tetragonal strontium nickel aluminum germanide (SrNi$_{2}$AlGe) (P4/nmm)
functional: ML-r2SCAN
stiffness matrix element C$_{11}$: 147 GPa

monoclinic Cs$_{2}$MnS$_{6}$Te$_{2}$ (P2$_{1}$/c)
functional: ML-r2SCAN+rVV10
stiffness matrix element C$_{11}$: 34 GPa

MgTiIn (Pmmn)
functional: ML-r2SCAN
stiffness matrix element C$_{11}$: 122 GPa

LaAlSCl4 (I-4)
functional: ML-r2SCAN+rVV10
stiffness matrix element C$_{11}$: 46 GPa

tetragonal ZnCa$_{19}$ intermetallic (P4/mmm)
functional: ML-r2SCAN
stiffness matrix element C$_{11}$: 31 GPa

triclinic Al$_{5}$Bi$_{4}$Hf$_{6}$SbSc$_{6}$ (P$\bar{1}$)
functional: ML-r2SCAN
stiffness matrix element C$_{11}$: 158 GPa

tetragonal Ba$_{3}$Cu$_{2}$Ni$_{2}$O$_{5}$Te$_{2}$ (I4/mmm)
functional: ML-r2SCAN
stiffness matrix element C$_{11}$: 149 GPa

rhombohedral rubidium holmium sulfide (RbHoS$_{2}$) (R$\bar{3}$m)
functional: ML-r2SCAN+rVV10
stiffness matrix element C$_{11}$: 96 GPa

rhombohedral Mg$_{2}$NbO$_{6}$Si (R3)
functional: ML-r2SCAN+U and HSE06
stiffness matrix element C$_{11}$: 353 GPa

tetragonal LaVSn intermetallic (P4/nmm)
functional: ML-r2SCAN
stiffness matrix element C$_{11}$: 102 GPa

hexagonal Mg$_{3}$Pd$_{2}$CuIn$_{3}$ intermetallic (P$\bar{6}$2m)
functional: ML-r2SCAN
stiffness matrix element C$_{11}$: 142 GPa

tetragonal RbLa$_{2}$Au$_{4}$ intermetallic (I4/mmm)
functional: ML-r2SCAN
stiffness matrix element C$_{11}$: 86 GPa